Estimates for ideal, clean interfaces

[ML-r²SCAN+rVV10] CoSn2(100) grown on KLaO2(0001) (remark: this method failed a lab check: work of separation): work of separation (WoS) = 0.4 J/m²
[ML-r²SCAN+rVV10] Pnma SrRuO3(010) on Pnma Sb2S3(101) (remark: this method failed a lab check: work of separation): work of separation (WoS) = 1.3 J/m²